Machine-learning estimates, not calculations

* Ta(110)/Ni2Si(210) (Co2Si type): estimated r2SCAN+rVV10 (remark: this method has passed no lab check, and failed one on pairs that react) separation work 4.76 J/m²
* TaS2(0001)/DyH2(111) stack: estimated r2SCAN+rVV10 ideal work of separation (W_sep) 1.91 J/m²